Estimates, from a fitted model

# ML-estimated lattice constant a [ångströms]; ML-estimated bulk modulus [GPa]; ML-estimated Debye temperature θ_D [K]; ML-estimated mean atomic volume [Å³]; ML-estimated formation enthalpy [eV/atom]
Ca9CrAs7O28 (R3c): 11.2 90 438 13.61 -2.49
La2InGe2 (P4/mbm, tetragonal): 7.7 60 238 26.0 -0.83
Ag2MnSn2Se6 (I4/mcm, tetragonal): 7.0 42 172 24.9 -0.43
SrCuGe (P-62m, hexagonal): 4.44 57 266 23.3 -0.44
NdYSb (I4/mmm): 4.44 64 243 29.1 -1.06
Pd0.7Rh0.3 (Fm-3m, cubic): 3.88 210 341 14.48 0.04
Cd3As1.76P0.24 (P4_2/nmc, tetragonal): 10.1 57 191 25.1 -0.15
Cs2LiSmCl6 (Fm-3m, cubic): 10.3 22 190 29.6 -2.49
Nd3TaSb5 (P6_3/mcm, hexagonal): 9.2 75 225 26.2 -0.99
ZrSn (P6_3/mmc, hexagonal): 4.92 100 298 22.5 -0.68
NiInSe (P2_13, cubic): 6.00 80 253 18.27 -0.39
SrLaInCo0.2Cu0.8O5.49 (P4/mmm, tetragonal): 3.95 130 400 13.06 -2.45
Pr4Si2Se3O7 (I41/amd): 9.6 100 343 16.63 -3.12
YbNi2B2N (I4/mmm, tetragonal): 3.61 190 398 10.40 -0.75
Ba2SrSO6 (Fm-3m, cubic): 7.6 100 355 15.04 -2.75
Cs3CdCl4.9Br0.1 (I4/mcm, tetragonal): 10.1 14 135 35.3 -2.04
Ca0.78La0.22Fe0.702Pd0.298As2 (I4/mmm, tetragonal): 5.53 74 275 19.88 -0.79
Sr3Fe2SeO9 (I4/m, tetragonal): 5.06 150 444 12.11 -2.30
ScSi0.3Zr2.7 (P6_3/mmc, hexagonal): 7.3 80 292 22.8 -0.30
TaHgN2 (R-3m, rhombohedral): 3.10 150 241 13.96 -0.56
EuPd1.9Au0.1Si2 (I4/mmm, tetragonal): 4.28 110 268 17.71 -0.84
Ga3W3N (Fd-3m, cubic): 10.1 220 338 14.15 -0.14
Ti0.942Fe1.7118Pd0.1902Mo0.156 (P6_3/mmc, hexagonal): 5.50 180 449 13.30 -0.28
EuHf8Ag4 (I4/mmm, tetragonal): 7.6 100 211 21.6 -0.13
ZrB2Ir3 (P6/mmm, hexagonal): 5.61 310 422 12.61 -0.62
NdGeO (P6_3/mmc, hexagonal): 4.13 90 315 19.21 -2.34
InP2O7 (Pa-3): 9.4 71 466 13.51 -2.37
Co3Mo3C0.8N0.2 (Fd-3m, cubic): 11.4 330 491 11.86 -0.11
H3N6ScSi3 (R-3c, rhombohedral): 8.4 100 687 10.53 -1.07
InSiAgSnBiSe5 (Fm-3m, cubic): 8.6 39 173 26.3 -0.41
Ca3NiIrO6 (R-3c, rhombohedral): 9.6 130 386 12.03 -2.28
Dy7MgFe4Ge12 (P4/m, tetragonal): 9.6 100 309 18.81 -0.64